Rough figures, taken from calculations and perturbed at random.

Modelling a Σ5(310) CSL boundary in Co decorated with B at interstice no. 1 with approximate r²SCAN, one finds that the segregation energy per defect is about -2.19 eV.
What does approximate HSE06 with spin–orbit coupling give for the hole barrier from the first layer into the second of ZnS0.3125Se0.6875/GaAs0.6875P0.3125, coherently strained to (110)-oriented GaAs? -1.06 eV.
For reference, the approximate r²SCAN+rVV10 with HSE06 band edges hole barrier from the lower sheet into the upper for a vertical In2Se3-tet/PbI2 heterostructure of monolayers (remark: this method failed a lab check: barrier for holes) is about -1.47 eV.
Note on an oxygen–aluminum divacancy (V(O)–V(Al)) in alpha-Al2O3 (R-3c, No. 167): transition level above valence band (0/-1) with approximate PBE0 is about 1.98 eV.
Within the approximate HSE approximation, the binding energy (positive if they attract) (between neutral defects) for the Zn–Fe complex (Zn(Ga)–Fe(Ga)) in monoclinic Ga2O3 takes the value about -0.13 eV.
Within approximate r²SCAN with HSE06 band edges, the electron barrier for an AuSn/AlGaSb2(001) Schottky junction (remark: this method failed its lab check) comes to 0.14 eV.
For the hole barrier from the lower sheet into the upper for a vertical WTeS/PtSeS heterostructure of monolayers (remark: this method failed a lab check: barrier for holes), the approximate r²SCAN+rVV10 with HSE06 band edges value is -0.73 eV.
The entry for the H–F complex (H(i)–F(i)) in monoclinic ZrO2 (P2_1/c, No. 14) (remark: F_i–H_i can rearrange into a lower defect; F_i can rearrange into a lower defect) records the approximate HSE binding energy (positive if they attract) (F_i(-1) + H_i(+1) → F_i–H_i(0)) as about 0.94 eV.
For reference, the approximate HSE segregation energy (from the interior of AlN) for the Te-on-N substitutional defect at the interface of AlN on (0001)-oriented GaN (areal density 2.85 × 10¹⁴ cm⁻²) is -1.10 eV.
